Within ML-r2SCAN+SOC, Ag₇La₂KTe₃Br₂₆ (space group P2/m, no. 10) is found to have a conduction spin splitting coefficient α of 0.0000 eV Å.

Within ML-r2SCAN+SOC, In₂CoF₈ (space group C2/m, no. 12) is found to have a conduction spin splitting coefficient α of 0.0000 eV Å.

ScSbS₃ (space group Pnma, no. 62) was studied in ML-r2SCAN+SOC, where its conduction spin splitting coefficient α equals 0.0000 eV Å.

Within ML-r2SCAN+SOC, Li₂CsAs (space group Pmmn, no. 59) is found to have a conduction spin splitting coefficient α of 0.0000 eV Å.

Within ML-r2SCAN+SOC, AgC₂P₃O₁₂ (space group R3̄c, no. 167) is found to have a conduction spin splitting coefficient α of 0.0000 eV Å.

C24H34N2O2Si2 (space group P-1) was studied in ML-r2SCAN+SOC, where its conduction spin splitting coefficient α equals 0.0000 eV Å.

Ga₂Cs₂As₂O (space group C2/m, no. 12) was studied in ML-r2SCAN+SOC, where its conduction spin splitting coefficient α equals 0.0000 eV Å.

Within ML-r2SCAN+SOC, MnLa₂Cs₂S₆ (space group C2/m, no. 12) is found to have a conduction spin splitting coefficient α of 0.0000 eV Å.

Ga₆Ca₉Cs₉Te₃As₁₃ (space group P1̄, no. 2) was studied in ML-r2SCAN+SOC, where its conduction spin splitting coefficient α equals 0.0000 eV Å.

GaAlHfNa₂O₆ (space group P4̄2m, no. 111) was studied in ML-r2SCAN+SOC, where its conduction spin splitting coefficient α equals 0.0442 eV Å.

Within ML-r2SCAN+SOC, V₂BeO₆ (space group P2₁, no. 4) is found to have a conduction spin splitting coefficient α of 0.0531 eV Å.

C₁₂H₂₀N₁₂Na₂NiO₁₈ (space group P1̄, no. 2) was studied in ML-r2SCAN+SOC, where its conduction spin splitting coefficient α equals 0.0000 eV Å.